Estimated by a model fitted to DFT

tetragonal PbTiO3 (100)/cubic AlAs (100) interface
functional: ML-r²SCAN+rVV10
work of separation: 1.86 J/m²